These calculated values have been blurred a little, so none is exact.

In this work, the binding energy (positive if they attract) (between neutral defects) for the F–H complex (F_{i}–H_{i}) in baddeleyite (ZrO2) (remark: F_i–H_i can rearrange into a lower defect; the host may rearrange around F_i(0); F_i can rearrange into a lower defect) at the approximate HSE06 level is 4.2 eV.
Result for Sc migration by the vacancy mechanism in HfO2 (P21/c, monoclinic, on Hf's site, paired with a vacancy of Hf, charge -5) (remark: The guest and the vacancy have formal charges of one sign, so they may repel, and be kept together only by the definition), approximate r²SCAN level, upper bound on the migration barrier (in all three dimensions): 3.91 eV.
With exchange and correlation described by approximate HSE06, the binding energy (positive if they attract) (between neutral defects) for Ga on Zn's site next to Zn on Ga's site in InGaZnO4 (P2/m, an ordered alloy) is about 2.64 eV.
For the transition level above valence band (0/-2) for the Ti–O complex (Ti_{Hf}–O_{i}) in HfO2 (Pca21, No. 29), the approximate PBE0 value is 2.7 eV.
Within approximate HSE06, the migration barrier (within the (0 0 1) plane) for Si diffusing interstitially in YOF (R-3m, No. 166, rhombohedral, net charge +4) (remark: In r2SCAN a form with the displaced host atom further from the guest, or the host further rearranged, lies up to 0.3 eV below the lowest compact form; In r2SCAN the search met a form with two or more host atoms on other elements' sites, 2.6 eV under the path's top; The r2SCAN search in 96 sites also met a path whose top is at only about 1.6 eV; The lowest form's or the saddle's largest moves, in the smaller cell and then in HSE06, add up to over 0.8 Å, so HSE06's value is less sure) comes to 2.51 eV.
For a system consisting of a Σ27(115) grain boundary in Cu with C in hole 1 and S for its roomy atom and its tight atom taken out, the approximate r²SCAN segregation energy per defect is about -1.0 eV.
The approximate HSE06 number for the binding energy (positive if they attract) (Si_B(0) + v_B(-2) → Si_B–v_B(-2)) of the Si–vacancy complex (Si_{B}–V_{B}) in hexagonal BN (remark: v_B can rearrange into a lower defect) is about 2.99 eV.
The table lists the approximate r²SCAN migration barrier (in all three dimensions) for vacancy-assisted diffusion of substitutional S on N sites in BN (F-43m, No. 216, zinc-blende, doubly positive) as about 7.27 eV.
The table lists the approximate r²SCAN segregation energy (from the interior of In0.25Ga0.75N) for B_Ga or B_In at the In0.25Ga0.75N/GaN(0001) interface (2.85×10¹⁴/cm²) as -0.03 eV.
For vacancy-assisted diffusion of substitutional S on O sites in HfO2 (P21/c, No. 14, monoclinic, doubly positive), the migration barrier (within the (1 0 0) plane) at the approximate r²SCAN level of theory is about 2.62 eV.
If approximate r²SCAN is used for the Cl-doped Rh Σ3(112) grain boundary (interstitial sites 1 and 3 both occupied), the resulting segregation energy per defect is about -2.09 eV.
The approximate HSE06 binding energy (positive if they attract) (between neutral defects) for the Si–Si complex (Si_{As}–Si_{Ga}) in GaAs is 1.28 eV.
With approximate HSE06, the binding energy (positive if they attract) (between neutral defects) for the In–F complex (In_{Si}–F_{i}) in Si is about 1.3 eV.
The approximate HSE06 result for the binding energy (positive if they attract) (between neutral defects) of a vacancy of Sr next to interstitial H in tetragonal SrTiO3 (I4/mcm) (remark: sensitive to the host's soft mode; the perfect host can distort, which the reference lacks; the host may rearrange around v_Sr(0)) is about 3.0 eV.
In the case of La on Hf's site next to Si on Hf's site in HfO2 (Pca21) (remark: the host may rearrange around La_Hf–Si_Hf(+2); the host may rearrange around La_Hf(+2)), the binding energy (positive if they attract) (Fermi level at the host's own trapped hole's level) from approximate HSE06 is -0.1 eV.
Based on approximate r²SCAN (Ansatz, on VASP's structure, k points: 4, spin orbit: False), the shift of the electron barrier for Sb for Si in plane 4 (site 1, with 4 Si as neighbours) at a contact of amorphous Pt0.50Si0.50 on Si, sample 1 is estimated at -1.10 eV.
Entry for a WSi2N4/SnSe heterobilayer (remark: this method failed a lab check: barrier for holes): approximate r²SCAN+rVV10 with HSE06 band edges hole barrier from the lower sheet into the upper = 0.96 eV.
